Estimates for ideal, clean interfaces

Formula, Functional, Work of separation [J/m²]
Ba₂Nb₅O₉ (001) deposited on Zr₃Te (100), ML-predicted r2SCAN+rVV10, 2.2
I4/mmm Pa(110) on Fm-3m PaAs(100), ML-predicted r2SCAN+rVV10, 2.7